{"formula": "(102̄)-oriented SrSb₃Te₃Br₅ surface", "sg": "#1", "xc": "ML-r²SCAN+rVV10", "γ_surf [J/m²]": 0.22}
{"formula": "Ti3MoPt8", "sg": "P63mc", "case": "(10-10) surface", "xc": "ML-r²SCAN", "γ_surf [J/m²]": 2.06}
{"formula": "(111)-oriented ScRuAl₃ surface", "sg": "#221", "xc": "ML-r²SCAN", "γ_surf [J/m²]": 1.77}
{"formula": "(132)-oriented LiCeB₁₀ surface", "sg": "#44", "xc": "ML-r²SCAN", "γ_surf [J/m²]": 2.02}
{"formula": "TiTcGe4", "sg": "P21/m", "case": "(10-1) surface", "xc": "ML-r²SCAN", "γ_surf [J/m²]": 1.24}
{"formula": "(111)-oriented LiGeO₂F surface", "sg": "#11", "xc": "ML-r²SCAN+rVV10", "γ_surf [J/m²]": 0.91}
{"formula": "(021)-oriented InSb surface", "sg": "#55", "xc": "ML-r²SCAN+rVV10", "γ_surf [J/m²]": 0.46}
{"formula": "(150)-oriented YbAl₃AmO₇ surface", "sg": "#35", "xc": "ML-r²SCAN", "γ_surf [J/m²]": 1.37}
{"formula": "(001)-oriented Sr₄Zn₃Al surface", "sg": "#25", "xc": "ML-r²SCAN", "γ_surf [J/m²]": 0.37}
{"formula": "ScHf3B2", "sg": "P-62m", "case": "(21-31) surface", "xc": "ML-r²SCAN", "γ_surf [J/m²]": 2.12}
{"formula": "(0001)-oriented Be₄In₅Te surface", "sg": "#166", "xc": "ML-r²SCAN+rVV10", "γ_surf [J/m²]": 0.34}
{"formula": "(001)-oriented HgZnAs₄ surface", "sg": "#5", "xc": "ML-r²SCAN+rVV10", "γ_surf [J/m²]": 0.46}